In place of calculations or measurements, all entries below give a machine-learned model's estimate of what the named method would yield. Some random noise has been added.

Entry for La substituting for In as a nearest neighbour of the V_O defect in In2O3: estimated HSE06 pair dissociation energy (energy needed to split the neutral pair into isolated neutral defects) = about 0.6 eV.
For HfC(001) (rock salt structure) coated with Ag(001), with 14.0 H atoms per square nanometre at the boundary (remark: this method has passed no lab check, and failed one on pairs that react), the estimated r2SCAN+rVV10 relaxed work of separation (impurity left on the energetically preferred surface) is 1.5 J/m2.
We consider the first-neighbour pair formed by Co occupying one Zr site and substitutional Si on the Zr site in HfZrO4, for which the estimated HSE06 complex binding energy (sum of the two neutral formation energies minus that of the neutral pair) is 0.8 eV.
When interstitial S next to one P atom in place of a host C atom in 4H-SiC is treated with estimated HSE06, the defect binding energy (pair and separate parts all uncharged, positive means bound) is about 2.2 eV.
For one Co atom adsorbed on the sheet with a single P atom replacing Se as its nearest neighbour in monolayer MoSe2, estimated HSE06 gives the binding energy (separated minus paired, all defects neutral) as about 1.8 eV.
For a system consisting of Ta(110) deposited over 10.6 S atoms per square nanometre on Ti5Si3(10-10) (Mn5Si3 structure) (remark: this method has passed no lab check, and failed one on pairs that react), the estimated r2SCAN+rVV10 relaxed film-substrate work of separation is about 1.9 J/m².
If estimated HSE06 is used for the first-neighbour pair formed by an extra Ta atom between lattice sites and Bi occupying one S site in WS2 (P63/mmc) (remark: all defects neutral), the resulting pair binding energy is 1.2 eV.
Applied to an extra Au atom between lattice sites held at a complex of one vacancy and two Sb on adjoining lattice sites in germanium, estimated HSE06 gives the interstitial binding energy (relative to the existing neutral cluster and a distant neutral interstitial, positive if bound) as about 3.47 eV.
Within estimated r2SCAN, the minimum segregation energy (interface minus semiconductor interior, at the most favourable site) for Mo at an interstitial site at the buried interface of PtIn2 (relaxed from COD 9009697)-covered Ge(001) (remark: an idealized interface) comes to -2.55 eV.
For As on the Ge sublattice as a nearest neighbour of Mg substituting for Si in SiGe, ordered as zinc blende (the real alloy is random), the binding energy (cost of moving the two defects far apart, all species neutral) at the estimated HSE06 level of theory is 1.98 eV.
The estimated HSE06 pair dissociation energy (energy needed to split the neutral pair into isolated neutral defects) for the first-neighbour pair formed by the Sc_Zn substitutional defect and a single Na interstitial in ZnTe (F-43m) is 0.32 eV.
Checked the estimated r2SCAN solute segregation energy (energy with the dopant at its preferred interface site less that with it in the semiconductor) for substitutional P on the Si site at the buried interface of Yb-covered Si(110) (remark: an idealized interface) and got -1.8 eV.
Based on estimated r2SCAN, the segregation energy (negative when the best interface site is more stable than a site inside the semiconductor) for the VNi2 (relaxed from COD 1523674)/Ge(001) heterointerface hosting Be on the Ge sublattice (remark: an idealized interface) is estimated at -0.4 eV.
